Approximate values from a learned model for known or invented materials (not first-principles results):

* double-layer TiTeS: ML-r2SCAN+rVV10 (remark: this method failed a lab check) separation energy per unit area 0.319 J/m²
* double-layer ZrTe3: ML-r2SCAN+rVV10 (remark: this method failed a lab check) separation energy per unit area 0.376 J/m²
* double-layer PtBr2: ML-r2SCAN+rVV10 (remark: this method failed a lab check) separation energy per unit area 0.270 J/m²
* bilayer YPS4: ML-r2SCAN+rVV10 (remark: this method failed a lab check) separation energy per unit area 0.217 J/m²
* double-layer TiOCl: ML-r2SCAN+rVV10 (remark: this method failed a lab check) separation energy per unit area 0.223 J/m²
* bilayer Mn2AsTe2: ML-r2SCAN+rVV10 (remark: this method failed a lab check) separation energy per unit area 0.414 J/m²
* double-layer GeSb2S6: ML-r2SCAN+rVV10 (remark: this method failed a lab check) separation energy per unit area 0.275 J/m²
* bilayer CuCN2H3: ML-r2SCAN+rVV10 (remark: this method failed a lab check) separation energy per unit area 0.352 J/m²
* BL Al2Ge2O5(OH)4 (SG #1): ML-r2SCAN+rVV10 (remark: this method failed a lab check) separation energy per unit area 0.402 J/m²
* double-layer BaTiSe3: ML-r2SCAN+rVV10 (remark: this method failed a lab check) separation energy per unit area 0.332 J/m²
* double-layer VNi2TeS: ML-r2SCAN+rVV10 (remark: this method failed a lab check) separation energy per unit area 0.398 J/m²
* double-layer Nb2BS2: ML-r2SCAN+rVV10 (remark: this method failed a lab check) separation energy per unit area 0.378 J/m²
* double-layer V2Te2O7F2: ML-r2SCAN+rVV10 (remark: this method failed a lab check) separation energy per unit area 0.795 J/m²
* bilayer InSiSe3: ML-r2SCAN+rVV10 (remark: this method failed a lab check) separation energy per unit area 0.251 J/m²
* double-layer Pt5As2Se4: ML-r2SCAN+rVV10 (remark: this method failed a lab check) separation energy per unit area 0.534 J/m²
* BL Lu2GeCl2 (SG #166): ML-r2SCAN+rVV10 (remark: this method failed a lab check) separation energy per unit area 0.240 J/m²
* bilayer Ni2CrPt2: ML-r2SCAN+rVV10 (remark: this method failed a lab check) separation energy per unit area 0.417 J/m²
* double-layer MnBr2: ML-r2SCAN+rVV10 (remark: this method failed a lab check) separation energy per unit area 0.195 J/m²
* bilayer FeCl2: ML-r2SCAN+rVV10 (remark: this method failed a lab check) separation energy per unit area 0.207 J/m²
* double-layer Ta3SiS6: ML-r2SCAN+rVV10 (remark: this method failed a lab check) separation energy per unit area 0.370 J/m²
* double-layer TiGeSe4: ML-r2SCAN+rVV10 (remark: this method failed a lab check) separation energy per unit area 0.320 J/m²
* double-layer MgTl2Se4: ML-r2SCAN+rVV10 (remark: this method failed a lab check) separation energy per unit area 0.275 J/m²
* double-layer NaSnPO3F(OH): ML-r2SCAN+rVV10 (remark: this method failed a lab check) separation energy per unit area 0.565 J/m²
* double-layer Ta2Te: ML-r2SCAN+rVV10 (remark: this method failed a lab check) separation energy per unit area 0.524 J/m²